If I recall correctly, Ga2FeTe4 has an ML-estimated ion-clamped dielectric constant of 10.